Formula, Space group, Case, Theory, Remark, Result
rhombohedral Sb2TeSe2(0001) on cubic GaP(110), -, -, ML-r²SCAN+rVV10 with HSE06 band edges, -, valence band lineup (Sb2TeSe2 measured from GaP) 0.3 eV
rhombohedral Al2O3(0001) on tetragonal RbN3(101), -, -, ML-r²SCAN+rVV10 with HSE06 band edges, -, valence band lineup (Al2O3 measured from RbN3) -0.7 eV
hexagonal ZnO(10-10) on anti-Ruddlesden–Popper Ca4Bi2O(001), -, -, ML-r²SCAN+rVV10 with HSE06 band edges, -, valence band lineup (ZnO measured from Ca4Bi2O) -3.0 eV
YSc3WN6, C2/c, -, ML-HSE06, -, predicted bandgap 1.8 eV
Ca3Ag on amorphous ZrO2, -, -, ML-r²SCAN, a learned potential made the glass, unrelaxed work of separation 3.2 J m-2
monoclinic Y2C3Sb, C2/m, -, ML-PBEsol + spin-orbit coupling, -, resistivity ρ at 300 K 36 micro-ohm cm
amorphous Al2O3/crystalline HfZrC2 interface, -, -, ML-r²SCAN, a learned potential made the glass, unrelaxed work of separation 1.5 J m-2
monoclinic V3Ba3GeO3F19, C2/c, -, ML-r²SCAN, -, ε_∞ 2.5
monoclinic ZnMgSr, P2_1/c, -, ML-HSE06, -, predicted bandgap 0.0 eV
AgZnPO4, P21/c, Rh on Zn's site, ML-DD-RSH-CAM, further charges may be stable, (+/0) CTL above the VBM 2.7 eV
rutile-type CoF2, -, -, ML-r²SCAN+U, -, hole effective mass 11 m₀
a-Ge4Si11S85, -, -, an ML model of a learned potential, -, ρ 1.9 g/cm³
orthorhombic CuY2FrS4, Cmcm, -, ML-HSEsol, without LO-TO splitting, highest-frequency Γ mode without LO–TO splitting 346 1/cm
(13-2) monoclinic Al2GaP3 surface, Cc, -, ML-r²SCAN, -, ionisation energy 5.8 eV
orthorhombic Sr6Ta4SiSn2O20, Ibam, -, ML-r²SCAN, without LO-TO splitting, highest-frequency Γ mode without LO–TO splitting 944 1/cm
Au3Ni on amorphous HfO2 with 2 O/nm² between them, -, -, ML-r²SCAN, a learned potential made the glass; this method failed a lab check, "effective gate work function φ_m,eff 5.4 eV"
two-layer GaTe, -, -, ML-r²SCAN+rVV10, this method failed a lab check, interlayer separation energy 0.23 J m-2
tetragonal MgH2(100) on β-SiB3(110), -, -, ML-r²SCAN+rVV10 with HSE06 band edges, -, valence band lineup (MgH2 measured from SiB3) -2.0 eV
amorphous As8Te58Se34, -, -, ML-r²SCAN with HSE06's shift, a learned potential made the glass; this method failed a lab check, predicted optical band gap (Tauc) 0.7 eV
(211) cubic WCu6SiSe8 surface, F-43m, -, ML-r²SCAN+rVV10, -, ionisation energy 5.0 eV
amorphous SiO2/HfO2 gate stack with 75% Sn–25% La oxide dipole layer, -, -, ML-r²SCAN, a learned potential made the glass; this method failed a lab check; the HfO2 is largely crystalline, threshold voltage shift -0.20 V
(100) monoclinic SnTiTe6 surface, C2/m, from the bulk band edges, ML-r²SCAN+rVV10, -, ionisation energy 4.8 eV
rhombohedral MoTi4, R-3m, -, ML-r²SCAN, -, free-carrier plasma frequency 3.4 eV
orthorhombic Ir5NbTi3Hf3, Pmc2_1, -, ML-r²SCAN, -, bulk elastic modulus 212 GPa
monoclinic TaCO4, Cm, -, ML-r²SCAN, -, CBM effective mass 1.4 m₀
(001) monoclinic Ba2SrB2O6 surface, C2/m, from the bulk band edges, ML-r²SCAN, -, ionisation energy 4.0 eV
single-layer GaS contacted by Mo(110), -, -, ML-r²SCAN+rVV10, -, unrelaxed work of separation W_sep 1.4 J m-2
PdSiS4, P222, -, ML-r²SCAN+rVV10, -, shear modulus 16 GPa
rhombohedral Fe2Rb2O3, R-3m, -, ML-r²SCAN, -, hole effective mass 3 m₀
amorphous SiO2/Sc3Ba interface, -, -, ML-r²SCAN, a learned potential made the glass; this method failed a lab check, "effective gate work function φ_m,eff 2.8 eV"
amorphous 47.2Ta2O5·37.4SiO2·15.4Al2O3, -, -, an ML model of a learned potential, -, ρ 5.1 g/cm³
monoclinic NbSnS4, C2/m, -, ML-r²SCAN+rVV10, -, bulk elastic modulus 40 GPa